Estimated by a model fitted to DFT

estimated HSE06 predicts that a complex of tantalum substituting for hafnium and tungsten substituting for hafnium in monoclinic HfO2 [P21/c] has a binding energy (attraction positive) for Ta_Hf(+1) + W_Hf(+1) → Ta_Hf–W_Hf(+2) of -0.12 eV.

estimated HSE06 gives Al replacing a Zn atom next to a S_O substitution in zincite (ZnO) a reaction energy gain for Al_Zn(+1) + S_O(0) → Al_Zn–S_O(+1) of -0.33 eV.